These calculated values have been blurred a little, so none is exact

{"compound": "2H-WS2", "space_group": "P63/mmc", "system": "Mo on W's site next to interstitial H", "method": "approximate DFT-HSE06", "transition level above valence band (0/-1) [eV]": 1.13}
{"compound": "ferroelectric orthorhombic HfO2", "system": "Mg_Hf", "method": "approximate DFT-HSE06", "remark": "the host may rearrange around Mg_Hf(0)", "transition level above valence band (0/-2) [eV]": 0.83}